Ge/Si₁₋ₓGeₓ (x = 0.96875) heterojunction, strained to Si₀.₉₀₆₂₅Sn₀.₀₉₃₇₅ (110) | ML-HSE06 with spin–orbit coupling (remark: this method failed a lab check) | VBM of Ge relative to Si₀.₀₃₁₂₅Ge₀.₉₆₈₇₅: 0.05 eV
ZnV2S2F8 (P-1) | ML-r²SCAN+rVV10 | elastic shear modulus: 12.5 GPa
Gd3Si5 on Ge(110) | ML-r²SCAN with HSE06 band edges (remark: this method failed a lab check; 4f levels left out) | Schottky barrier to the conduction band: 0.49 eV
spinel-type MgGa₂O₄ (001)/Cu (111) interface | ML-r²SCAN+rVV10 (remark: this method failed a lab check) | ideal work of separation (W_sep): 0.85 J m⁻²
La₇Au(Zn₂)₈(011) surface (#1) | ML-DFT-PBEsol | specific surface energy: 1.04 J m⁻²
Ta2Ag3 (Ima2), neutral Ta vacancy, Ta-rich | ML-DFT (r2SCAN) | energy of formation: 2.03 eV
glassy W₈₃Ti₈B₉ (at.%) | ML-DFT (r2SCAN) (remark: a learned potential made the glass) | density (d): 16.53 g/cc
Nb₀.₆₁Si₀.₃₉O₀.₉₂N₀.₉₂ glass | ML-r²SCAN+rVV10 (remark: a learned potential made the glass) | modulus of elasticity: 130 GPa
ordered HgTe₀.₆Se₀.₄ (#5), temperature: 300 | ML-r²SCAN+rVV10 | mean κ_lat at 300 K with no phonon–isotope scattering (r2SCAN phonon BTE): 0.33 W/m-K
chalcopyrite MgSiSb₂(112) surface, from the bulk band edges | ML-DFT (r2SCAN) | ionisation energy: 4.92 eV
trigonal BaMg₂Sb₂ (10-11) covered by fcc Pt (111) | ML-r²SCAN+rVV10 (remark: this method failed a lab check) | separation work: 2.02 J m⁻²
SrO–Al₂O₃–ZrO₂ glass (67.4 mol% SrO, 16.3 mol% Al₂O₃, 16.3 mol% ZrO₂) | ML-r²SCAN with HSE06's shift (remark: a learned potential made the glass; this method failed a lab check) | predicted Tauc gap: 4.93 eV
Al₂O₃–ZrO₂–Ta₂O₅ glass (38.6 mol% Al₂O₃, 42.5 mol% ZrO₂, 18.9 mol% Ta₂O₅) | ML-DFT (r2SCAN) (remark: a learned potential made the glass) | static k value: 14.9
W₃Pd₅ (#38) | ML-DFT (r2SCAN) | plasma frequency ωp: 4.04 eV
tilasite (CaMg(AsO₄)F), Mo_As center | ML-DD-RSH-CAM (remark: further charges may be stable) | (1+/0) thermodynamic transition level above the valence band edge: 5.91 eV
ZrMnC (#189) | ML-DFT (r2SCAN) | elastic shear modulus: 137 GPa